Ag2Bi2TeSO2 (R32) / ML-HSE06 / electronic permittivity: 11
InGa2Te3 (C2/m) / ML-r²SCAN+rVV10 / mean lattice thermal conductivity with one isotope of each element at 300 K by the Boltzmann equation in r2SCAN: 4 W/(m K)
amorphous germanium-silicon-selenium (22 at.% Ge, 11 at.% Si and 67 at.% Se) / an ML model of a learned potential / density: 3.6 g/cm³
Ba3In4Sn2Pd5 (Immm) / ML-r2SCAN / plasma frequency: 3.6 eV
a-Ca19.5Si14.1Al11.8O32.7N21.8 / ML-r²SCAN+rVV10 (remark: a learned potential made the glass) / formation energy: -2.4 eV/atom
Cd3In6Hg4Te2Se14 (I-4) / ML-r²SCAN+rVV10 (remark: without LO-TO splitting) / highest zone-center phonon: 211 cm⁻¹
Na3In3SiGe2Se12 (P321), (10-10)-oriented surface, from the bulk band edges / ML-HSE06 / ionization energy: 6.3 eV
Ag3Sn/Ge(100) interface / ML-r²SCAN with HSE06 band edges (remark: this method failed a lab check) / electron barrier: 0.6 eV